ML estimates for known or invented materials (not simulated directly)

- RbAgPdSb₂ (#63): ML-r2SCAN+rVV10 estimated bandgap energy 0.00 eV